an ML model of a dielectric-dependent hybrid+SOC predicts that a La0.5Y0.5ScO3/Ba0.5Pb0.5Sn0.25Ti0.75O3 heterostructure, coherently strained to (001)-oriented NdScO3 (remark: this method failed a lab check) has a conduction band offset of Ba0.5Pb0.5Sn0.25Ti0.75O3 with respect to La0.5Y0.5ScO3 of -2.9 eV.